Learned estimates of DFT results (not simulated directly):

Formula	Space group	Theory	Remark	Result
In0.0625Ga0.9375As0.625P0.375–InGaAs (In fraction 0.3125) heterointerface, (001) orientation, at the in-plane lattice constant of GaAs0.625Sb0.375	-	ML-HSE06 + spin-orbit coupling	this method failed a lab check	barrier height for electrons going from the first layer to the second layer -0.35 eV
tetragonal CrPd2Pt	No. 123	ML-r²SCAN	-	ωp 5.17 eV